Q: What does ML-HSE06 give for Y4MnPtS8 (No. 55)?
A: The electronic permittivity is 7.48.

Task: estimate the ML-HSE06 result for LiLaPbO4 (No. 60).
Answer: electronic permittivity 4.31

Q: What does ML-r²SCAN give for Ga5S3N (No. 194)?
A: The electronic permittivity by r2SCAN is 6.97.

Task: estimate the ML-HSE06 result for Mg2Zr3Ni4O12 (No. 2).
Answer: electronic permittivity 4.06

Q: What does ML-HSE06 give for DyB3S6 (No. 14)?
A: The electronic permittivity is 5.98.

Task: estimate the ML-HSE06 result for Ba9La15YO39 (P42/m).
Answer: electronic permittivity 3.86

Q: What does ML-r²SCAN give for Ba2Sn3O8 (R-3m)?
A: The electronic permittivity by r2SCAN is 3.54.

Task: estimate the ML-r²SCAN result for C4H4CuN2O4Re (P21/c).
Answer: electronic permittivity 3.71

Task: estimate the ML-r2SCAN and r2SCAN+rVV10 result for C20H14N2 (No. 2).
Answer: electronic permittivity 3.30

Q: What does ML-HSE06 give for RaTc2O4(O2)2 (No. 70)?
A: The electronic permittivity is 3.10.

Task: estimate the ML-HSE06 result for W4O11I2 (No. 15).
Answer: electronic permittivity 6.62

Task: estimate the ML-HSE06 result for CaMnAsF (No. 129).
Answer: electronic permittivity 6.83

Task: estimate the ML-HSE06 result for GeSbSe (No. 52).
Answer: electronic permittivity 9.5

Q: What does ML-r²SCAN give for CsLaW2O8 (No. 164)?
A: The electronic permittivity by r2SCAN is 2.74.

Q: What does ML-HSE06, on the structure from r2SCAN give for CaNb2O6 (No. 147)?
A: The electronic permittivity in HSE06 is 4.01.

Q: What does ML-HSE06 give for Nb2Ag6SeO7 (I41/a)?
A: The electronic permittivity is 5.53.

Q: What does ML-HSE06 give for BiAl3Te3 (R-3m)?
A: The electronic permittivity is 8.0.

Task: estimate the ML-HSE06 result for Ba3SrRu2O9 (P63/mmc).
Answer: electronic permittivity 4.57

Q: What does ML-r2SCAN and r2SCAN+rVV10 give for CaYPTe (No. 160)?
A: The electronic permittivity is 8.4.

Q: What does ML-r²SCAN give for Sr2CaF6 (No. 71)?
A: The electronic permittivity is 2.17.

Q: What does ML-HSE06 give for Ta2MoO7 (No. 1)?
A: The electronic permittivity is 5.64.

Q: What does ML-r²SCAN give for CdCa6V4Se17 (R-3m)?
A: The electronic permittivity is 7.34.

Task: estimate the ML-r²SCAN result for YN (P63mc).
Answer: electronic permittivity 5.75

Task: estimate the ML-HSE06 result for SrLiY3MgSe8 (P63).
Answer: electronic permittivity 6.63